Neither calculated nor measured, every value below is a machine-learned model's estimate of what the named method would find. Some random noise has been added.

System: the V(110)/fluorite-type PbF₂(111) interface after the addition of S at 12.2 atoms per nm² (remark: not checked against measurements); functional: ML-estimated DFT (r2SCAN); work of separation (relaxed, with the impurity staying on whichever surface gives the lower energy): about 0.0 J/m2.
System: the TiN(001)-on-B-terminated CuAl2-type Ta₂B(001) interface carrying H at an areal density of 10.5 nm^-2 (remark: not checked against measurements); functional: ML-estimated DFT (r2SCAN); relaxed work of separation (impurity left on the energetically preferred surface): 0.8 J/m2.
According to ML-estimated DFT (r2SCAN), the work of separation for Ir(111) on ruthenium diboride-type RuB₂(110) with Cl at a dose of 7.6e14 cm^-2 between them (remark: not checked against measurements) equals 0.22 J/m2.
In the ML-estimated DFT (r2SCAN) description of Ir(111) on ruthenium diboride-type RuB₂(110) with B at 13.7 atoms per nm² between them (remark: not checked against measurements), the separation energy per unit area (after relaxation, impurity kept on the side that minimizes the energy) is 3.2 J/m2.
For the relaxed work of separation for the Ag(111)/orthorhombic perovskite-type LaScO₃(001) stack with 5.7 atoms of Mn per square nanometre between the layers (remark: not checked against measurements), the ML-estimated DFT (r2SCAN) value is about 1.2 J/m2.
